Estimated by a model fitted to DFT

1. Fm-3m Cu(111) on Cmcm LaRh(001): estimated r2SCAN+rVV10 work of interfacial separation 2.47 J m⁻²
2. P6/mmm ThNi2(0001) on P-3m1 PtTe2(0001): estimated r2SCAN+rVV10 work of interfacial separation 2.38 J m⁻²
3. P4/mmm CoPt(100) on R-3m SnSb2Te4(0001): estimated r2SCAN+rVV10 (remark: this method failed a lab check: work of separation) work of interfacial separation 2.12 J m⁻²
4. R32 Ni3Se2(01-12) on Pm-3m PdCu3(110): estimated r2SCAN+rVV10 work of interfacial separation 1.75 J m⁻²
5. PtSn(10-11) (P63/mmc) on top of SnO2(110) (P42/mnm): estimated r2SCAN+rVV10 (remark: this method failed a lab check: work of separation) work of interfacial separation 1.56 J m⁻²
6. Ti2GaC(0001) (P63/mmc) on top of BeO(0001)B (P63mc): estimated r2SCAN+rVV10 (remark: this method failed a lab check: work of separation) work of interfacial separation 2.96 J m⁻²
7. interface between In(101) and MoB(112): estimated r2SCAN+rVV10 (remark: this method has passed no lab check, and failed one on pairs that react) work of separation (WoS) 2.05 J m⁻²
8. Fm-3m Pd(111) on P-3m1 Ni2In3(01-11): estimated r2SCAN+rVV10 work of interfacial separation 3.06 J m⁻²
9. P63/mmc Be(0001) on P63/mcm Hf5Si3(0001): estimated r2SCAN+rVV10 work of interfacial separation 3.14 J m⁻²
10. Fd-3m LaRu2(110) on Pm-3m HoHg(110): estimated r2SCAN+rVV10 work of interfacial separation 3.1 J m⁻²
11. V2AlC(0001) (P63/mmc) on top of RbSmS2(10-14) (R-3m): estimated r2SCAN+rVV10 (remark: this method failed a lab check: work of separation) work of interfacial separation 1.97 J m⁻²
12. PbZrO3(001) (Pbam) on top of Mg2NF(001) (I41/amd): estimated r2SCAN+rVV10 work of interfacial separation 2.59 J m⁻²
13. HfRu(110) (Pm-3m) on top of CaMg2As2(10-11) (P-3m1): estimated r2SCAN+rVV10 (remark: this method failed a lab check: work of separation) work of interfacial separation 1.35 J m⁻²
14. Pm-3m BaMoO3(100) on F-43m ScPtSb(100): estimated r2SCAN+rVV10 (remark: this method failed a lab check: work of separation) work of interfacial separation 1.28 J m⁻²
15. Pm-3m VIr3(100) on P63/mmc Er(10-10): estimated r2SCAN+rVV10 work of interfacial separation 4.85 J m⁻²
16. Cu(001) on NaF(001) (rock salt structure): estimated r2SCAN+rVV10 (remark: this method failed a lab check: a work of adhesion's change between two substrates) work of separation (WoS) 0.41 J m⁻²
17. RbLuS2(0001) (R-3m) on top of ZnWO4(110) (P2/c): estimated r2SCAN+rVV10 work of interfacial separation 0.62 J m⁻²
18. PdCu3(100) (Pm-3m) on top of TlF(100) (Pbcm): estimated r2SCAN+rVV10 (remark: this method failed a lab check: work of separation) work of interfacial separation 1.06 J m⁻²
19. ThP(100) (Fm-3m) on top of SnO2(110) (P42/mnm): estimated r2SCAN+rVV10 (remark: this method failed a lab check: work of separation) work of interfacial separation 2.07 J m⁻²
20. CaSnO3(001) (Pnma) on top of BaNiO3(11-20) (P63/mmc): estimated r2SCAN+rVV10 work of interfacial separation 1.04 J m⁻²
21. IrO2(110) (P42/mnm) on top of HoRh(100) (Pm-3m): estimated r2SCAN+rVV10 work of interfacial separation 4.98 J m⁻²
22. Ti2AlN(0001) (P63/mmc) on top of Ta2Ni(211) (I4/mcm): estimated r2SCAN+rVV10 work of interfacial separation 5.04 J m⁻²
23. Rh(001) on YAlO3(100) (orthorhombic perovskite structure): estimated r2SCAN+rVV10 (remark: this method failed a lab check: a work of adhesion's change between two substrates) work of separation (WoS) 1.64 J m⁻²
24. I4/m Nb5Te4(110) on Fm-3m NaCl(100): estimated r2SCAN+rVV10 (remark: this method failed a lab check: work of separation) work of interfacial separation 0.19 J m⁻²